Surrogate-model predictions

crystal	system	method	result
monoclinic hafnium(IV) oxide	lanthanum–potassium complex (La_Hf–K_i)	surrogate hybrid DFT (HSE06)	binding energy of the complex (neutral defects, > 0 is attractive) 5.21 eV
θ-aluminum(III) oxide	diffusion of interstitial chromium, +1 charge state	ML-predicted DFT (r2SCAN)	migration barrier 0.43 eV